| crystal | symmetry | case | theory | result |
|---|---|---|---|---|
| cubic NiTiSb | No. 216 | - | ML-r²SCAN | product of electrical resistivity ρ and carrier mean free path λ 15 ×10⁻¹⁶ Ω m² |
| monoclinic InMn2NpTh3Si6N7 | No. 12 | - | ML-r²SCAN | solar absorptance α_s (opaque) 62 % |
| monoclinic Pd2Ba3Ge4 | No. 12 | - | ML-r²SCAN | ħω of the lowest plasmon 11 eV |
| orthorhombic Co3FeAl9Be2Ba3 | No. 71 | - | ML-r²SCAN | mean imaginary part of the interband dielectric function from 800 to 2500 nm 28 |
| CaCdTe2 | I-42d | at 300 K | ML-r²SCAN+rVV10 | 90% quantile of the κ_L-weighted phonon frequency distribution 72 cm^-1 |
| Cu23Sn6 | Fm-3m | - | ML-r²SCAN | transverse elastic wave velocity v_t 2.2 km/s |
| hexagonal TaInS2 | No. 187 | (0001)-oriented surface | ML-r²SCAN | mean tensile surface stress (τ_11 + τ_22)/2 -0.1 N/m |
| trigonal Rh2Al4O9 | No. 165 | - | ML-r²SCAN | phonon free energy at 600 K 10 meV atom⁻¹ |
| tetragonal GaNi2Y3 | No. 123 | - | ML-r²SCAN | elastic modulus c33 125 GPa |
| interface of InAs with Hg0.3125Zn0.6875Se0.6875Te0.3125, (001) orientation, at the in-plane lattice constant of InP | - | - | ML-HSE06 with spin–orbit coupling | estimated band gap of Hg0.3125Zn0.6875Se0.6875Te0.3125 1.0 eV |
| triclinic dizirconium trioxide | No. 2 | - | ML-r²SCAN | R(550 nm) 33 % |
| cubic Be7HgTe8 | No. 216 | - | ML-r²SCAN with spin–orbit coupling | conduction-band spin splitting 0 meV |